Machine-learning estimates for materials that may not exist (not calculations).

wurtz-kesterite Ag2ZnSiS4 / ML-r²SCAN+rVV10 / static dielectric constant: 8.3
monoclinic InRhO3 (P21/m, No. 11) / ML-DFT-r2SCAN / static dielectric constant: 12.4
ThO2 (C2/c) / ML-DFT-r2SCAN / static dielectric constant: 20.8
cubic Ba9Cr2Mo4O21 (I213, No. 199) / ML-r²SCAN+U and HSE06 / static dielectric constant: 18.9